Machine-learning estimates, not calculations

4H-SiC (P63mc), P-on-Si substitution and the Be-on-C substitution on neighbouring sites by surrogate HSE06 → binding energy (positive if they attract) (Be_C(0) + P_Si(+1) → Be_C–P_Si(+1)) 1.21 eV
α-quartz SiO2, nearest-neighbour pair of the Be-on-Si substitution and P occupying one Si site by ML-predicted HSE06 → binding energy (positive if they attract) (Be_Si(-1) + P_Si(+1) → Be_Si–P_Si(0)) 1.54 eV
hafnon, HfSiO4, B on Si's site next to Cd on Hf's site by ML-estimated HSE06 → binding energy (attraction positive) for B_Si(0) + Cd_Hf(0) → B_Si–Cd_Hf(0) 1.03 eV
CaF2 (Fm-3m), single Na atom replacing Ca as a nearest neighbour of the C_i defect by ML-predicted HSE06 → defect-pair binding energy for Na_Ca(-1) + C_i(+2) → Na_Ca–C_i(+1) 1.62 eV
silicon, Se_Si substitution paired with a Be interstitial by surrogate HSE06 → energy lowering upon pairing, Se_Si(0) + Be_i(0) → Se_Si–Be_i(0) 0.87 eV
bixbyite In2O3 (Ia-3), Cu in place of one In atom next to Se replacing an O atom by ML-HSE06 → binding energy of the pair in charge state -2 0.94 eV
antiferrodistortive SrTiO3, complex formed by a vanadium interstitial and a Sc atom occupying a Ti lattice site by estimated HSE06 → E_bind (neutral defects, positive = bound) 2.79 eV
wurtzite AlN, complex of a single Mn interstitial and substitutional B on the Al site at nearest-neighbour separation by ML-estimated HSE06 → binding energy (positive if they attract) (B_Al(0) + Mn_i(0) → B_Al–Mn_i(0)) 1.04 eV
θ-Al2O3, 1NN complex of C substituting for O with an interstitial C atom by ML-predicted HSE06 → binding energy (positive if they attract) (C_O(+2) + C_i(+1) → C_O–C_i(+3)) 2.2 eV
hexagonal BN, Be_B-Cl_N pair by estimated HSE06 → neutral binding energy 5.29 eV
m-ZrO2, complex of a Lu_Zr substitution and tantalum at a zirconium site by estimated HSE06 → charge-conserving binding energy for Lu_Zr(0) + Ta_Zr(+1) → Lu_Zr–Ta_Zr(+1) 0.09 eV
cubic BAs (F-43m), S_As-S_As complex by surrogate HSE06 → binding energy associated with S_As(+1) + S_As(+1) → S_As–S_As(+2) -0.43 eV
wurtzite GaN, Ge_Ga-N_Ga complex by ML-HSE06 → binding energy (positive if they attract) (Fermi level at the valence band's top) -0.77 eV
orthorhombic Si2N2O, nearest-neighbor pair of substitutional tantalum on the silicon sublattice and sulfur on the nitrogen site by ML-predicted HSE06 → association energy for S_N(-1) + Ta_Si(-1) → S_N–Ta_Si(-2) 0.68 eV
beta-Ga2O3 (C2/m), Sr_Ga-V_Ga pair by estimated HSE06 → association energy for Sr_Ga(-1) + v_Ga(0) → Sr_Ga–v_Ga(-1) 1.41 eV
rock-salt MgO, nearest-neighbor pair of an extra, interstitial hydrogen atom and an extra, interstitial cobalt atom by estimated HSE06 → E_B (neutral) 2.43 eV
quartz-type GeO2, F on O's site next to Ga on Ge's site by ML-estimated HSE06 → complex binding energy, F_O(+1) + Ga_Ge(0) → F_O–Ga_Ge(+1) 0.81 eV
zinc-blende GaAs, Be on the Ga sublattice immediately neighbouring one Cl atom in place of a host As atom by ML-HSE06 → binding energy (positive if they attract) (Be_Ga(-1) + Cl_As(+2) → Be_Ga–Cl_As(+1)) 0.89 eV
hexagonal La2O3, single La vacancy with the K interstitial as its nearest neighbour by surrogate HSE06 → binding energy of the complex formed via v_La(-3) + K_i(+1) → v_La–K_i(-2) 1.72 eV
C (Fd-3m), nearest-neighbor pair of a N interstitial and Te in place of one C atom by ML-predicted HSE06 → binding energy (positive if they attract) (Fermi level at the conduction band's bottom) 1.52 eV
monoclinic HfO2 (P21/c), Br_O-W_Hf complex by ML-estimated HSE06 → binding energy (positive if they attract) (Br_O(+3) + W_Hf(+2) → Br_O–W_Hf(+5)) -1.17 eV
bulk 2H-MoS2, extra N atom between lattice sites in the first coordination shell of one Li atom in place of a host Mo atom by surrogate HSE06 → complex binding energy with E_F at the valence band's top 1.7 eV
InGaZnO4 (P2/m), Si_Zn-Y_In pair, an ordered alloy by surrogate HSE06 → binding energy (positive if they attract) (between neutral defects) 0.1 eV
bromellite (BeO), complex of a Ge atom occupying a Be site and the O vacancy by ML-estimated HSE06 → energy gain upon Ge_Be(-2) + v_O(0) → Ge_Be–v_O(-2) 4.22 eV